Machine-learning estimates, not calculations

formula & symmetry & case & functional & remark & result \\
\hline
BN & F-43m & K on B's site next to interstitial F & ML-predicted HSE06 hybrid DFT & shallow levels aren't counted & E_CBM - E(2-/3-) 2.07 eV \\
beta-Ga2O3 & C2/m & Mo on Ga's site next to interstitial H & estimated HSE06 hybrid DFT & - & binding energy Eb (positive means attraction) for Mo_Ga⁺ + Hᵢ⁺ ⇌ (Mo_Ga-Hᵢ)²⁺ -0.32 eV \\
SiC & P63mc & Ni migration by the vacancy mechanism, 4H, on C's site, paired with a vacancy of C, charge +1 & estimated r2SCAN meta-GGA & - & migration barrier 4.64 eV \\
alpha-quartz SiO2 & P3221 & Ge on Si's site next to interstitial Fe & surrogate HSE06 hybrid DFT & shallow levels aren't counted & E_CBM - E(0/-) 0.77 eV \\
corundum aluminium oxide & - & v_Al-mediated Na_Al diffusion, net charge -5 & surrogate HSE06 hybrid DFT & - & migration barrier 2.47 eV \\
beta-trisilicon tetranitride & - & Te on the N site next to Ge on the Si site & surrogate HSE06 hybrid DFT & shallow levels aren't counted & E(2+/+) - E_VBM 0.38 eV \\
monoclinic hafnium dioxide & - & Te on the O site next to Li on the Hf site & ML-predicted HSE06 hybrid DFT & - & binding energy Eb (positive means attraction) for Li_Hf⁻ + Te_O⁶⁺ ⇌ (Li_Hf-Te_O)⁵⁺ 6.44 eV \\
rutile tin(IV) oxide & P4₂/mnm, tetragonal & Sb on the Sn site next to Ag on the Sn site & surrogate HSE06 hybrid DFT & - & binding energy Eb (positive means attraction) for Fermi energy at the conduction band edge 1.32 eV \\
monoclinic ZrO2 & P21/c & Cu on Zr's site next to a vacancy of Zr & ML-estimated HSE06 hybrid DFT & shallow levels aren't counted & E(2-/3-) - E_VBM 2.18 eV \\
tetragonal SrTiO3 & I4/mcm & C on O's site next to Mn on Sr's site & ML-predicted HSE06 hybrid DFT & - & binding energy Eb (positive means attraction) for C_O²⁻ + Mn_Sr⁻ ⇌ (C_O-Mn_Sr)³⁻ 0.53 eV \\
ordered zinc-blende In₀.₅Ga₀.₅As & - & Sn interstitial migration, net charge +4 & surrogate r2SCAN meta-GGA & - & migration barrier 1.51 eV \\
C54 titanium disilicide & - & v_Ti-mediated N_Ti diffusion & ML-r2SCAN meta-GGA & - & migration barrier 3.87 eV \\
zinc-blende Si₀.₅Ge₀.₅ & - & Y on the Si site next to As on the Si site, atomically ordered alloy & surrogate HSE06 hybrid DFT & - & binding energy Eb (positive means attraction) for neutral pair from neutral constituents 1.27 eV \\
Ge & Fd-3m & Ti migration by the vacancy mechanism, diamond-cubic, on Ge's site, paired with a vacancy of Ge, charge -1 & ML-predicted r2SCAN meta-GGA & - & migration barrier 1.15 eV \\
rhombohedral lithium metatantalate & - & I interstitial migration, singly negative & surrogate r2SCAN meta-GGA & - & migration barrier 1.21 eV \\
bixbyite In2O3 & Ia-3 & P on In's site next to interstitial F & ML-HSE06 hybrid DFT & - & binding energy Eb (positive means attraction) for P_In²⁺ + Fᵢ⁻ ⇌ (P_In-Fᵢ)⁺ 1.11 eV \\
wurtzite aluminium nitride & P6₃mc, hexagonal & Te on the N site next to Ta on the Al site & estimated HSE06 hybrid DFT & shallow levels aren't counted & E(0/-) - E_VBM 4.82 eV \\
2H-MoS2 & P63/mmc & As on S's site next to interstitial F & surrogate HSE06 hybrid DFT & shallow levels aren't counted & E(0/-) - E_VBM 0.21 eV \\
zinc-blende indium monophosphide & F4̄3m, cubic & Na on the In site next to Be on the In site & ML-predicted HSE06 hybrid DFT & - & binding energy Eb (positive means attraction) for Fermi energy at the valence band edge 0.63 eV \\
B3 aluminium arsenide & - & Ta on the Al site next to Fe on the Al site & ML-predicted HSE06 hybrid DFT & - & binding energy Eb (positive means attraction) for Fe_Al⁰ + Ta_Al²⁺ ⇌ (Fe_Al-Ta_Al)²⁺ 0.15 eV \\
Si2N2O & Cmc21 & I on O's site next to interstitial Na & ML-estimated HSE06 hybrid DFT & - & binding energy Eb (positive means attraction) for neutral pair from neutral constituents 3.06 eV \\
InGaZnO4 & P2/m & Li on Zn's site next to Ta on In's site, an ordered alloy & ML-predicted HSE06 hybrid DFT & - & binding energy Eb (positive means attraction) for Fermi energy at the valence band edge -0.05 eV \\
zinc-blende cadmium(II) telluride & - & Sr on the Cd site next to N on the Te site & ML-HSE06 hybrid DFT & - & binding energy Eb (positive means attraction) for neutral pair from neutral constituents 0.51 eV \\
diamond cubic Si & Fd-3m & Li on Si's site next to interstitial Mn & ML-HSE06 hybrid DFT & - & binding energy Eb (positive means attraction) for neutral pair from neutral constituents 2.43 eV \\
zircon-type hafnium(IV) silicate & - & missing Si atom next to Ge on the Si site & ML-estimated HSE06 hybrid DFT & shallow levels aren't counted & E(4-/6-) - E_VBM 6.85 eV \\
HfZrO4 & Pc & Bi migration by the interstitial mechanism, ordered ferroelectric, charge +5 & surrogate HSE06 hybrid DFT & - & migration barrier 2.67 eV \\
wurtzite gallium mononitride & - & Nb on the Ga site next to Ca on the Ga site & estimated HSE06 hybrid DFT & - & binding energy Eb (positive means attraction) for Ca_Ga⁻ + Nb_Ga²⁺ ⇌ (Ca_Ga-Nb_Ga)⁺ 1.23 eV \\
hexagonal lanthanum(III) oxide & P3̄m1, trigonal & Mn interstitial defect next to Ti on the La site & ML-HSE06 hybrid DFT & - & binding energy Eb (positive means attraction) for Ti_La⁺ + Mnᵢ⁰ ⇌ (Ti_La-Mnᵢ)⁺ 0.82 eV \\
zircon (ZrSiO₄) & - & Na interstitial defect next to Ag on the Si site & ML-estimated HSE06 hybrid DFT & shallow levels aren't counted & E(+/0) - E_VBM 1.04 eV \\
fluorite-type calcium difluoride & - & v_Ca-mediated Sc_Ca diffusion, singly negative & surrogate r2SCAN meta-GGA & - & migration barrier 2.5 eV \\
C (carbon) & Fd3̄m, cubic & N interstitial defect next to a C vacancy & estimated HSE06 hybrid DFT & - & binding energy Eb (positive means attraction) for v_C⁰ + Nᵢ⁺ ⇌ (v_C-Nᵢ)⁺ 6.43 eV \\
rutile germanium oxide & P4₂/mnm, tetragonal & C on the O site next to Br on the O site & surrogate HSE06 hybrid DFT & - & binding energy Eb (positive means attraction) for Br_O⁺ + C_O²⁻ ⇌ (Br_O-C_O)⁻ 1.52 eV \\